Surrogate-model predictions

formula & symmetry & system & functional & result \\
\hline
orthorhombic HfO2 & No. 29 & W-Si pair (WHf–SiHf) & ML-estimated DFT-HSE06 & pairing energy for Fermi level at the host's own trapped hole's level (energy cost of separating the pair) 0.35 eV \\
α-quartz SiO2 & No. 154 & Na-K pair (Na_i–K_i) & ML-predicted DFT-HSE06 & pairing energy for neutral defects (energy cost of separating the pair) 3.65 eV \\
beta-Ga2O3 & C2/m & Be on Ga's site next to Mo on Ga's site & ML-DFT-HSE06 & pairing energy for neutral defects (energy cost of separating the pair) 2.5 eV \\